According to an ML model of a learned potential, amorphous Ga55Ta33Al12 oxynitride with 38% N has a density (d) of 5.73 g cm⁻³. According to an ML model of a learned potential, amorphous Si63Al37 oxide has a density (d) of 2.36 g cm⁻³.